# Output of a DFT surrogate for known or invented materials (not simulated directly)

Within ML-r²SCAN, Ga8SbAs7 (space group F-43m) is found to have a largest thickness coupling k2 of 0.50 %.

Zr3Cu2Sn3 (space group P-62m) was studied in ML-r²SCAN, where its resistivity times mean free path along worst axis equals 28.8 ×10⁻¹⁶ Ω m².

TiNiIrAu (space group I-4m2) was studied in ML-r²SCAN, where its interband ε2 (0.5 eV) equals 38.0.

BeZnGe2As4 (space group I-4) was studied in ML-r²SCAN, where its total infrared intensity equals 1255 km/mol.

Within ML-r²SCAN, Nd3HoO6 (space group R-3) is found to have an electron polaron binding of 132 meV.

Within ML-r2SCAN+SOC, C6H14Cl3N2AlO8 (space group P3m1) is found to have a conduction spin splitting of 0.0 meV.

Within ML-r2SCAN+rVV10 and r2SCAN, Na4Sr2SiP4 (space group Cc) is found to have a size of hydrostatic d of 1.10 pC/N.

Sc3Ti2TaN6 (space group C2/m) was studied in ML-r²SCAN, where its formation energy with spin-orbit coupling equals -1.96 eV/atom.

Im-3m Mo(100) on P-43m Cu3NbS4(110) was studied in ML-r2SCAN+rVV10, where its shortest distance across equals 2.38 Å.

MnZnIrPd2Pt3 (space group I-4m2) was studied in ML-r²SCAN, where its elastic constant (C44) equals 107.6 GPa.

Within ML-HSE06, Lu6ReO12 (space group R-3) is found to have a lead of parallel spins over the best other order of 0 meV per magnetic atom.

Within ML-r²SCAN, TiCuAl2 (space group P4/mmm) is found to have a highest plasma frequency of 4.84 eV.

Within ML-r2SCAN with HSE06 band edges, Zn on Se's site in LiYSe2 (space group P-3m1) (in the growth that favours it most) (remark: further charges may be stable) is found to have a formation energy with Fermi level at valence band top (charge 0) of 2.72 eV.

Ac2Zn2SbAsO2 (space group P2/m) was studied in ML-HSE06, where its estimated least direct gap equals 0.77 eV.

Within ML-r2SCAN+rVV10, Ir2NBr2Cl (space group C2/m) (at a temperature of 300 K) is found to have a median speed (heat carriers) of 2.16 km/s.

La5InS8 (space group I-4) was studied in ML-r2SCAN+SOC, where its r2SCAN gap with the coupling equals 1.18 eV.

Within ML-r²SCAN, FePt3Ga (space group C2/c) is found to have a resistivity times mean free path along best axis of 11.1 ×10⁻¹⁶ Ω m².

Mg2Sb2O7 (space group Fd-3m) was studied in ML-r²SCAN, where its vibrational free energy (100 K) equals 71.6 meV/atom.

Within ML-r2SCAN+rVV10, Sn6NbTe3Se2 (space group C2/m) is found to have an interband ε2 (5 eV) of 5.34.

Ca3MgO8 (space group Pa-3) was studied in ML-HSE06, where its estimated band gap with spin-orbit coupling equals 5.48 eV.

non-crystalline In19.1Si12.7Ga5.6O62.5 was studied in ML-r2SCAN+rVV10 (remark: a learned potential made the glass), where its mean coordination of the cations equals 4.89.

SrFeMnF6 (space group P312) was studied in ML-r2SCAN+U and HSE06, where its largest longitudinal g equals 33 mV m/N.

Al2Ga5Mo5Ru8 (space group P63/mmc) was studied in ML-r²SCAN, where its elastic constant (C13) equals 153 GPa.

Ca2AgSi2 (space group P4/mbm) was studied in ML-r²SCAN, where its resistivity times mean free path along worst axis equals 25.2 ×10⁻¹⁶ Ω m².

Ce3Zn4Si4 (space group P-1) was studied in ML-r²SCAN, where its universal anisotropy index equals 0.275.

TiMnGeO5 (space group P3) was studied in ML-r2SCAN+U, where its largest spin moment within a sphere equals 4.18 μB.

Gd15LuCu16O48 (space group R3) was studied in ML-HSE06, where its density equals 8.20 g/cm³.

Within ML-r²SCAN, Mg2V3Ni4Ag3S12 (space group P-42m) is found to have a colour CIELAB (L*) of 58.8.

Within ML-r²SCAN, Hf6In24Ru7C4 (space group P2/m) is found to have a unscreened plasma energy of free electrons of 2.44 eV.

Within ML-r2SCAN+rVV10, HfIrSb2 (space group R32) is found to have a spin polarisation of current of 6 %.

YCaSiO3(OH) (space group P21) (at a temperature of 300 K) was studied in ML-r²SCAN, where its lattice thermal conductivity in 100 nm grains equals 2.29 W/(m K).

Within ML-r²SCAN, YCoGe2 (space group R32) is found to have a net magnetic moment of 0.001 μB/atom.